ML estimates for possibly hypothetical materials.

Calculations on non-crystalline Zn0.36Ga0.34In0.3O1.32 with ML-r2SCAN (remark: a learned potential made the glass) yield a static dielectric constant of 13.5.
With ML-r²SCAN+rVV10, we obtain for AlSnSiTe in P-3m1, #164 an incompressibility of 34.0 GPa.
With ML-r2SCAN, we obtain for a neutral Rb vacancy in RbBO2 in R-3m (Rb-rich) an E_f of 4.83 eV.
Calculations on beryllium(0001)/Sr-terminated orthorhombic perovskite-structured strontium zirconate (101) with ML-r²SCAN+rVV10 (remark: this method failed a lab check) yield a W_sep of 1.18 J m⁻².
Calculations on a Ca2ZnN2(110) slab in I4/mmm, #139 with ML-r2SCAN yield an IP of 3.66 eV.
With ML-r²SCAN with HSE06 band edges, we obtain for the interface between AuGa and N-terminated diamond(100) (remark: this method failed a lab check) a Φ_Bn of 3.33 eV.
With ML-r²SCAN with HSE06 band edges, we obtain for Hf2Cu on GaAs(001) (remark: this method failed a lab check) a Φ_Bn of 0.44 eV.
With ML-r²SCAN+rVV10, we obtain for Pm-3m YAg(111) on Fm-3m BaSe(100) (remark: this method failed a lab check) a W_sep of 0.93 J m⁻².
With ML-HSE06, we obtain for a TiGe2O6(010) slab in Pmn21, #31 (from the bulk band edges) an IP of 9.00 eV.
Calculations on the (10-10) surface of La3NiSn in P63/mmc with ML-r2SCAN yield an E_vac − E_F of 2.87 eV.
With ML-HSE06, we obtain for a BTiO4(010) slab in P2/c, #13 (from the bulk band edges) an IP of 8.70 eV.
With ML-r2SCAN, we obtain for a Sn7RuO16(31-1) slab in C2, #5 a surface energy σ of 1.32 J m⁻².